Predictions of a model fitted to DFT for possibly hypothetical materials (not simulated directly)

Crystal & Method & Interface energy [J/m²] \\
\hline
Fe3Si on CdTe(001) & ML-r²SCAN & 2.03 \\
YRh2 on a CdZnTe2(110) substrate & ML-r²SCAN & 0.20 \\
TiB on a GaN(10-10) substrate & ML-r²SCAN & 0.84 \\
RuB2 on ZnSe(110) & ML-r²SCAN & 1.74 \\
Sn4As3 on a ZnSe(001) substrate & ML-r²SCAN & 0.49 \\
Ti5Sn3 on ZnTe(001) & ML-r²SCAN & 0.43 \\
Hf3Rh5 on a Ge(111) substrate & ML-r²SCAN & 0.59 \\
PtSn on an AlN(000-1) substrate & ML-r²SCAN & 2.15 \\
VIr3 on GaN(0001) & ML-r²SCAN & 1.91 \\
HfC on an AlN(0001) substrate & ML-r²SCAN & 1.73 \\
PdSi on a BAs(110) substrate & ML-r²SCAN & 1.18 \\
TiIr on a CdTe(001) substrate & ML-r²SCAN & 0.81 \\
Y2Au on CdS(10-10) & ML-r²SCAN & -2.52 \\
NiAl on a CdS(0001) substrate & ML-r²SCAN & 0.87 \\
TaC on a 3C-SiC(110) substrate & ML-r²SCAN & 2.72 \\
TaNi2 on a Si(110) substrate & ML-r²SCAN & 0.04 \\